Approximate values from a learned model for materials that may not exist (not simulated directly).

Calculations on La12Au6In [Im-3] with ML-r2SCAN meta-GGA yield an imaginary part of the interband dielectric function at 1 eV of 44.7. With ML-r2SCAN meta-GGA, we obtain for GaAg8 [I4/mmm] an imaginary part of the interband dielectric function at 1 eV of 25.7. With ML-r2SCAN meta-GGA, we obtain for Ge5Rh6Ti [Immm] an imaginary part of the interband dielectric function at 1 eV of 29.4. With ML-r2SCAN meta-GGA, we obtain for HfAl6Zn3In9Ga7 [P1] an imaginary part of the interband dielectric function at 1 eV of 92. With ML-r2SCAN meta-GGA, we obtain for V2SGa [P4/mmm] an imaginary part of the interband dielectric function at 1 eV of 24.0. Calculations on Al6Zn23 [Fm-3m] with ML-r2SCAN meta-GGA yield an imaginary part of the interband dielectric function at 1 eV of 84. With ML-r2SCAN meta-GGA, we obtain for RhCuSb4 [P21/c] an imaginary part of the interband dielectric function at 1 eV of 36.9. Calculations on Hf4RhMn5 [P4/mmm] with ML-r2SCAN meta-GGA yield an imaginary part of the interband dielectric function at 1 eV of 36.1. Calculations on CaAu4PtSn2 [R-3m] with ML-r2SCAN meta-GGA yield an imaginary part of the interband dielectric function at 1 eV of 37.1. Calculations on Hf8C3Sb2N3 [P-3m1] with ML-r2SCAN meta-GGA yield an imaginary part of the interband dielectric function at 1 eV of 43.9. With ML-r2SCAN meta-GGA, we obtain for Mg4Zn5Fe12Cu15Au4 [Cmmm] an imaginary part of the interband dielectric function at 1 eV of 37.8. With ML-r2SCAN meta-GGA, we obtain for MnAl2V2Fe5Ru2 [Imm2] an imaginary part of the interband dielectric function at 1 eV of 38.5. Calculations on Ta3Co5 [Pbam] with ML-r2SCAN meta-GGA yield an imaginary part of the interband dielectric function at 1 eV of 33.1. Calculations on Sr11Ca3 [Immm] with ML-r2SCAN meta-GGA yield an imaginary part of the interband dielectric function at 1 eV of 22.9. Calculations on Ca2ScMn2AlCu2 [R3m] with ML-r2SCAN meta-GGA yield an imaginary part of the interband dielectric function at 1 eV of 30.8. Calculations on Y14ZnPt11 [Immm] with ML-r2SCAN meta-GGA yield an imaginary part of the interband dielectric function at 1 eV of 27.0. Calculations on Ca4Ag3Sn [Pmm2] with ML-r2SCAN meta-GGA yield an imaginary part of the interband dielectric function at 1 eV of 28.2. With ML-r2SCAN meta-GGA, we obtain for Au2AgSn [Fm-3m] an imaginary part of the interband dielectric function at 1 eV of 25.3. Calculations on MgZr6Bi [Amm2] with ML-r2SCAN meta-GGA yield an imaginary part of the interband dielectric function at 1 eV of 44.6. Calculations on LaRh2SnAl4 [R-3m] with ML-r2SCAN meta-GGA yield an imaginary part of the interband dielectric function at 1 eV of 26.6. Calculations on Ta4PbAsN2 [P-6m2] with ML-r2SCAN meta-GGA yield an imaginary part of the interband dielectric function at 1 eV of 40.3. Calculations on YCu3Ga2 [Cmmm] with ML-r2SCAN meta-GGA yield an imaginary part of the interband dielectric function at 1 eV of 21.5. With ML-r2SCAN meta-GGA, we obtain for Mg3Rh2Ir2 [Cmmm] an imaginary part of the interband dielectric function at 1 eV of 34.1. Calculations on Al6ZnGe [I4/mmm] with ML-r2SCAN meta-GGA yield an imaginary part of the interband dielectric function at 1 eV of 48.7.